Estimates, from a fitted model

For each compound: ML-estimated static dielectric constant; ML-estimated bandgap [electron-volts]; ML-estimated characteristic Debye temperature [kelvins]; ML-estimated Young's modulus [GPa]; ML-estimated bulk modulus B [GPa]
Ba4Nb2O9 | 15.6 4.5 303 90 72
AlVO4 [P3_121] | 5.8 3.8 432 66 34.2
Na0.6K0.4Ti2BiO6 | 145 3.3 432 150 110
Co0.92Mn0.08Ga2O4 | 10.5 3.4 548 210 205
NdSbO4 | 14.5 4.0 421 160 145
Li3P4H5O14 | 5.2 7.8 448 52 30.3
Te1.8Ir0.2N2O | 12.7 1.7 177 33 21.0
K4SmCl7 | 6.2 6.3 198 22 16.7